Properties predicted by machine learning for real and hypothetical materials (not first-principles results).

formula	space group	method	estimated band gap [eV]
Mn3Fe(AsO4)6	R3	ML-hybrid DFT (HSE06)	1.15
Zn3PbO4	Pm-3m	ML-hybrid DFT (HSE06)	0.81
Na2NpO3	C2/m	ML-DD-r2SCANH with spin-orbit coupling	4.13
BaAcO2Br	P4mm	ML-hybrid DFT (HSE06)	4.02
BiCrSe3	P21/m	ML-hybrid DFT (HSE06)	0.76
Bi6Cd3Sb4S12	R3	ML-hybrid DFT (HSE06)	0.87
CsK2TlNF9	Cm	ML-hybrid DFT (HSE06)	4.17
YInTe3	Cmc21	ML-HSE06+D3	1.29
Ru5Ir	P-62m	ML-hybrid DFT (HSE06)	0.00
Sc3YSe6	R-3	ML-hybrid DFT (HSE06)	2.26
ZrGe2O6	P-31m	ML-hybrid DFT (HSE06)	5.41
Ta3CuNi2Se2O4	P1	ML-hybrid DFT (HSE06)	0.21
WRe6C3N	P63mc	ML-hybrid DFT (HSE06)	0.00
Al3Pu(BO3)4	C2	ML-hybrid DFT (HSE06)	3.64
Y2ScPt7Zn3	I-4m2	ML-hybrid DFT (HSE06)	0.00
Mg2Zr14I7Br36Cl3	Amm2	ML-hybrid DFT (HSE06)	1.02
Hf14Nb8SnSe46	P4/mmm	ML-hybrid DFT (HSE06)	0.00
C24H24V2O6	P-1	ML-hybrid DFT (HSE06)	3.24
CaMnFe3O6	C2	ML-hybrid DFT (HSE06)	1.79
Sr2CaMg3Te6O18	Cm	ML-hybrid DFT (HSE06)	4.34
CoF2	Pbca	ML-hybrid DFT (HSE06)	5.06
Sr2CuN	R3m	ML-hybrid DFT (HSE06)	0.55
Sr3Li18Gd2UN12	P2/c	ML-DD-r2SCANH	2.67
AlNbTe2	Pmna	ML-hybrid DFT (HSE06)	0.06